| Compound | Symmetry | Method | Permittivity at 633 nm (ε1) |
|---|---|---|---|
| SrNiPdGa | R3m | ML-r2SCAN meta-GGA | -3.9 |
| La₂AlRh₄Sn | P4/mmm | ML-r2SCAN meta-GGA | 2.7 |